Approximate values from a learned model for materials that may not exist (not simulated directly)

## Hf0.74Mg0.16Si0.1O1.84 glass
ML-r²SCAN+rVV10 results
remark: a learned potential made the glass
mass density (ρ): 8.10 g/cm3

## amorphous Al44Ge29Si17B10 oxide
ML-r²SCAN+rVV10 results
remark: a learned potential made the glass
mass density (ρ): 3.17 g/cm3

## Al0.78Si0.13Sr0.09O1.52 glass
ML-r²SCAN+rVV10 results
remark: a learned potential made the glass
mass density (ρ): 3.16 g/cm3

## Sb29Si19Y52 glass
ML-r²SCAN+rVV10 results
remark: a learned potential made the glass
mass density (ρ): 5.19 g/cm3

## Fe52P14Si6Ti28 glass
ML-DFT-r2SCAN results
remark: a learned potential made the glass
mass density (ρ): 6.11 g/cm3

## Mg0.65Sr0.35O glass
ML-r²SCAN+rVV10 results
remark: a learned potential made the glass
mass density (ρ): 3.62 g/cm3

## amorphous Hf76Ta13Ti11 oxide
ML-r²SCAN+rVV10 results
remark: a learned potential made the glass
mass density (ρ): 8.75 g/cm3

## Ga0.8Al0.2O1.5 glass
ML-r²SCAN+rVV10 results
remark: a learned potential made the glass
mass density (ρ): 4.86 g/cm3

## Ge24In5S28Se43 glass
ML-r²SCAN+rVV10 results
remark: a learned potential made the glass
mass density (ρ): 3.73 g/cm3

## Y0.68Si0.32OxNy glass (N/(N+O) = 0.11)
ML-r²SCAN+rVV10 results
remark: a learned potential made the glass
mass density (ρ): 4.48 g/cm3

## amorphous Si48Mg36Ge16 oxide
ML-r²SCAN+rVV10 results
remark: a learned potential made the glass
mass density (ρ): 2.97 g/cm3

## amorphous Si19Se24Te57
ML-r²SCAN+rVV10 results
remark: a learned potential made the glass
mass density (ρ): 4.62 g/cm3

## As36Sb20Se44 glass
ML-r²SCAN+rVV10 results
remark: a learned potential made the glass
mass density (ρ): 4.91 g/cm3

## amorphous Sb56In11Se33
ML-r²SCAN+rVV10 results
remark: a learned potential made the glass
mass density (ρ): 5.85 g/cm3

## Ge0.77Ba0.12Zn0.11O1.77 glass
ML-r²SCAN+rVV10 results
remark: a learned potential made the glass
mass density (ρ): 4.38 g/cm3

## Ga11In4Se80Te5 glass
ML-r²SCAN+rVV10 results
remark: a learned potential made the glass
mass density (ρ): 4.58 g/cm3

## Bi28Co58W14 glass
ML-DFT-r2SCAN results
remark: a learned potential made the glass
mass density (ρ): 11.10 g/cm3

## Hf0.63Sc0.29Al0.08O1.815 glass
ML-r²SCAN+rVV10 results
remark: a learned potential made the glass
mass density (ρ): 7.65 g/cm3

## amorphous Hf47Al27Y26 oxynitride with 18% N
ML-r²SCAN+rVV10 results
remark: a learned potential made the glass
mass density (ρ): 7.03 g/cm3

## Sc0.57Ta0.31Hf0.12O1.87 glass
ML-r²SCAN+rVV10 results
remark: a learned potential made the glass
mass density (ρ): 6.24 g/cm3

## amorphous Zn82W13Ga5 oxide
ML-r²SCAN+rVV10 results
remark: a learned potential made the glass
mass density (ρ): 5.94 g/cm3

## Al0.56B0.28Si0.16OxNy glass (N/(N+O) = 0.39)
ML-r²SCAN+rVV10 results
remark: a learned potential made the glass
mass density (ρ): 2.79 g/cm3

## Y0.36Zr0.34Ta0.3O1.97 glass
ML-r²SCAN+rVV10 results
remark: a learned potential made the glass
mass density (ρ): 6.36 g/cm3

## Hf0.89Y0.11OxNy glass (N/(N+O) = 0.31)
ML-r²SCAN+rVV10 results
remark: a learned potential made the glass
mass density (ρ): 9.40 g/cm3

## Si0.9Zr0.1OxNy glass (N/(N+O) = 0.5)
ML-r²SCAN+rVV10 results
remark: a learned potential made the glass
mass density (ρ): 3.03 g/cm3

## Hf0.57Zr0.43OxNy glass (N/(N+O) = 0.39)
ML-r²SCAN+rVV10 results
remark: a learned potential made the glass
mass density (ρ): 8.09 g/cm3

## La0.55Si0.3Y0.15OxNy glass (N/(N+O) = 0.21)
ML-r²SCAN+rVV10 results
remark: a learned potential made the glass
mass density (ρ): 5.34 g/cm3

## Ti0.4Zr0.33Al0.15La0.12O1.865 glass
ML-r²SCAN+rVV10 results
remark: a learned potential made the glass
mass density (ρ): 4.74 g/cm3

## B0.45Al0.27Sc0.17Hf0.11O1.555 glass
ML-r²SCAN+rVV10 results
remark: a learned potential made the glass
mass density (ρ): 3.65 g/cm3

## Y0.7Nb0.16La0.14O1.66 glass
ML-r²SCAN+rVV10 results
remark: a learned potential made the glass
mass density (ρ): 5.33 g/cm3

## Si0.5Al0.34La0.16O1.75 glass
ML-r²SCAN+rVV10 results
remark: a learned potential made the glass
mass density (ρ): 3.28 g/cm3

## B0.51Al0.27Si0.22O1.61 glass
ML-r²SCAN+rVV10 results
remark: a learned potential made the glass
mass density (ρ): 2.16 g/cm3